Approximate values from a learned model for real and hypothetical materials (not simulated directly).

crystal, space group, system, functional, remark, result
Ti6Al4FeO18, Cc, absolute temperature 300 K, ML-DFT-r2SCAN, -, median speed (heat carriers) 4.6 km/s
BaLa, P4/nmm, -, ML-DFT-r2SCAN, -, lowest plasmon 8 eV
"InxGa1−xAs (x = 0.375)/Si1−xGex (x = 0.40625) heterojunction, (001) orientation, at the in-plane lattice constant of GaAs", -, -, ML-HSE06 + SOC, -, predicted first layer's gap 0.8 eV
Sc2WCoSi2Fe, Cm, -, ML-DFT-r2SCAN, -, interband ε2 (1 eV) 32
GeCu2SnS4, P3221, -, ML-DFT-r2SCAN, -, universal anisotropy index 0.3
Tl(0001) on CaWO4(001) (scheelite structure), -, -, ML-r²SCAN+rVV10, this method failed a lab check, contact angle 105 degrees
Ir10Cu2Pt16Zn12Cd2Ga3, C2/m, -, ML-DFT-r2SCAN, -, volume 14 Å³/atom
BaAg2GeSe3O, P1, -, ML-r²SCAN+rVV10 and r²SCAN, -, largest longitudinal e 0.3 C/m²
TiV4Ru5, P4/mmm, -, ML-DFT-r2SCAN, -, log moment slope with log volume 4.3
RbLi6TaO6, R-3m, -, ML-DFT-r2SCAN, -, mean longitudinal polar phonon 73 meV
GdSn2PtO8, Cmmm, -, ML-DFT-r2SCAN, -, hydrostatic bulk modulus 190 GPa
C6H2SrO4S, Pbcm, -, ML-r²SCAN+rVV10, -, elastic constant (C44) 16 GPa